Machine-learning estimates, not calculations

When a ScB₁₂(110) [Fm3̄m]/WB₂(0001) [P6₃/mmc] junction is calculated with ML-estimated r2SCAN+rVV10, the interfacial work of separation is 6.09 J/m^2. We ran ML-estimated r2SCAN+rVV10 on a Nb₃Te₄(101̄0) [P6₃/m]/V₃Sn(100) [Pm3̄n] junction and found that its interfacial work of separation is 2.1 J/m^2. When Pm-3m TmIn3(111) on P63mc ZnO(0001)B is calculated with ML-estimated r2SCAN+rVV10 (remark: this method failed a lab check: work of separation), the interfacial work of separation is 2.52 J/m^2. We ran ML-estimated r2SCAN+rVV10 on Pnma CaTiO3(100) on I-42d ZnSiAs2(110) and found that its interfacial work of separation is 1.43 J/m^2.